Neural-network predictions for known or invented materials

ML-r2SCAN with HSE06 band edges run on kappa-alumina, Mg_{Al}, defect formation energy minimized over growth conditions (remark: further charges may be stable) finished: formation energy with Fermi level at valence band top (charge -1) = 3.3 eV
ML-r2SCAN+rVV10 with HSE06 band edges run on ordered Ba0.5Ca0.5P (space group P-62m), H_{i}, defect formation energy minimized over growth conditions (remark: further charges may be stable) finished: formation energy with Fermi level at valence band top (charge -1) = 1.2 eV